These calculated values have been blurred a little, so none is exact

Calculations on Cl substituting O and migrating via a O vacancy [+1] in HfSiO4 (space group I41/amd) (zircon-type) with approximate r2SCAN (remark: At the highest saddle the closed shell isn't the lowest electronic state) yield a diffusion barrier (in all three dimensions) of 4.45 eV. Calculations on calcium migration by the interstitial mechanism in LaAlO3 (space group R-3c) (rhombohedral, charge +2) with approximate HSE06 yield a diffusion barrier (along [1 2 -1]) of 1.41 eV. With approximate r2SCAN, we obtain for N atom at an interstitial site in charge state -1 in SiO2 (α-quartz) (remark: The lowest form's or the saddle's largest moves, in the smaller cell and then in HSE06, add up to over 0.8 Å, so HSE06's value is less sure) a migration energy (in all three dimensions) of 1.67 eV. With approximate r2SCAN, we obtain for the Mg_Ni–V_Ni complex in NiSi (space group Pnma) (orthorhombic) (remark: 2 of the search's elastic bands or relaxations gave no result, which could hide a lower path) a kinetic barrier to long-range diffusion (along [0 1 0]) of 2.86 eV. With approximate r2SCAN, we obtain for Sn substituting Co and migrating via a Co vacancy in CoSi2 (fluorite-type) (remark: In r2SCAN the search met a form with two or more host atoms on other elements' sites, 1.5 eV under the path's top) a diffusion barrier (in all three dimensions) of 3.67 eV. Calculations on the interstitial Ar atom carrying total charge 0 in In0.5Ga0.5As, with In and Ga in alternate (001) planes (the real alloy is mostly random) with approximate HSE06 (remark: In r2SCAN, at the highest saddle, a mostly filled level lies 0.19 eV above the host's conduction edge, so with that method's gap the defect may not hold this charge there) yield a migration barrier (within the (0 0 1) plane) of 1.43 eV. With approximate r2SCAN, we obtain for diffusing Li interstitials carrying total charge +1 in GaN (wurtzite) a kinetic barrier to long-range diffusion (along [0 0 1]) of 0.84 eV. With approximate r2SCAN, we obtain for Te_As with a neighbouring V_As in charge state 0 in zinc-blende AlAs a migration energy (in all three dimensions) of 2.42 eV. Calculations on vacancy-mediated Sc_Y (V_Y partner) carrying total charge -3 in Y2O3 (space group Ia-3) (bixbyite) with approximate HSE06 yield a migration barrier (in all three dimensions) of 2.9 eV. With approximate r2SCAN, we obtain for diffusing As interstitials in the -1 charge state in YF3 (orthorhombic) a long-range migration barrier (in all three dimensions) of 0.88 eV. Calculations on vacancy-mediated N_O (V_O partner) [-1] in La2O3 (hexagonal) with approximate HSE06 (remark: At the highest saddle the closed shell isn't the lowest electronic state) yield a diffusion barrier (within the (0 0 1) plane) of 2 eV. Calculations on migration of the vanadium interstitial in InP (space group F-43m, No. 216) (zinc-blende, 2+ charge state, unpaired electrons: 3) with approximate r2SCAN meta-GGA yield a migration barrier (in all three dimensions) of 1.03 eV. With approximate r2SCAN, we obtain for Cr migration by the vacancy mechanism in W (space group Im-3m) (bcc, on W's site, paired with a vacancy of W) (remark: The final single points moved r2SCAN's barrier by +0.25 eV, so it depends on the k-points, or on which electronic state a run finds) a migration barrier (in all three dimensions) of 1.9 eV. With approximate HSE06, we obtain for mobile interstitial Ag in the +1 charge state in BeO (wurtzite) (remark: In r2SCAN a form with the displaced host atom further from the guest, or the host further rearranged, lies up to 0.2 eV below the lowest compact form) a diffusion barrier (within the (0 0 1) plane) of 0.91 eV. Calculations on Ag on interstitial sites in charge state +1 in In2O3 (space group Ia-3) (bixbyite) with approximate r2SCAN yield an activation energy for migration (in all three dimensions) of 1.29 eV. Calculations on the interstitial As atom [-1] in GeO2 (space group P3121) (α-quartz) with approximate HSE06 yield a diffusion barrier (at least along [0 0 1]) of 1.74 eV. With approximate r2SCAN, we obtain for Ta_Ti–V_Ti pair carrying total charge -3 in anatase TiO2 (remark: The r2SCAN search in 96 sites also met a path whose top is at only about 2.3 eV) a migration barrier (along [1 0 0]) of 2.93 eV. With approximate r2SCAN, we obtain for diffusing K interstitials [+1] in CdTe (zinc-blende) a migration barrier (in all three dimensions) of 1.06 eV. Calculations on the B interstitial carrying total charge +1 in Si (space group Fd-3m) (diamond-cubic) with approximate HSE06 yield a hopping barrier for long-range diffusion (in all three dimensions) of 0.59 eV. Calculations on the +1 state of diffusing K interstitials in Al2O3 (space group C2/m) (θ-phase) with approximate r2SCAN yield a migration barrier (along [0 1 0]) of 0.47 eV. With approximate r2SCAN, we obtain for In on interstitial sites, q = +1 in SiC (space group P63mc) (4H) a migration energy (within the (0 0 1) plane) of 3.74 eV. With approximate r2SCAN, we obtain for interstitial silver diffusion in CaF2 (space group Fm-3m) (fluorite-type, charge 0, unpaired electrons: 1) an activation energy for migration (in all three dimensions) of 0.87 eV. With approximate r2SCAN, we obtain for mobile interstitial Sb with charge +1 in zinc-blende ZnSe a migration barrier (in all three dimensions) of 0.59 eV. Calculations on Mn_Ru–V_Ru pair in hcp Ru with approximate r2SCAN yield a migration barrier (in all three dimensions) of 2.37 eV. Calculations on the Ru interstitial in charge state +3 in SnO2 (rutile, unpaired electrons: 1) with approximate HSE06 (remark: r2SCAN's barrier changed by -0.32 eV from the smaller supercell to the larger, so it may not be converged in the cell's size; If the spin changes on the way, to 3 unpaired electrons, the barrier in r2SCAN could be as low as 1.95 eV; If the spin changes on the way, to 3 unpaired electrons, the barrier in HSE06 could be as low as 2.03 eV) yield a hopping barrier for long-range diffusion (along [1 -1 0]) of 2.23 eV. Calculations on interstitial Cr, q = +3 in AlN (space group P63mc) (wurtzite, unpaired electrons: 3) with approximate r2SCAN yield a migration barrier (within the (0 0 1) plane) of 2.6 eV. Calculations on the interstitial As atom in the +1 charge state in cuprite Cu2O with approximate r2SCAN (remark: The lowest form's or the saddle's largest moves, in the smaller cell and then in HSE06, add up to over 0.8 Å, so HSE06's value is less sure) yield a migration energy (in all three dimensions) of 0.64 eV. Calculations on Ni migration by the interstitial mechanism in ZrSiO4 (space group I41/amd) (zircon-type, charge 0) with approximate HSE06 yield a kinetic barrier to long-range diffusion (along [0 0 1]) of 0.38 eV. Calculations on the 0 state of Cr_i in SnO (tetragonal, unpaired electrons: 2) with approximate HSE06 (remark: At the lowest form or the saddle a carrier is only weakly bound, and spreads over much of the supercell; If the spin changes on the way, to 4 unpaired electrons, the barrier in r2SCAN in the smaller cell could be as low as 1.52 eV) yield an activation energy for migration (within the (0 0 1) plane) of 2.32 eV. With approximate HSE06, we obtain for the +1 state of the Cl_O-V_O pair in Ga2O3 (space group C2/m) (β-phase) a hopping barrier for long-range diffusion (along [0 1 0]) of 4.05 eV. Calculations on the +5 state of P interstitial in garnet Y3Al5O12 with approximate r2SCAN yield a hopping barrier for long-range diffusion (in all three dimensions) of 2.8 eV. Calculations on Sn migration by the interstitial mechanism in C (space group Fd-3m) (diamond-cubic, charge +2) with approximate HSE06 (remark: r2SCAN's barrier changed by -0.55 eV from the smaller supercell to the larger, so it may not be converged in the cell's size; In r2SCAN a form with the displaced host atom further from the guest, or the host further rearranged, lies up to 0.5 eV below the lowest compact form) yield a kinetic barrier to long-range diffusion (in all three dimensions) of 4.41 eV.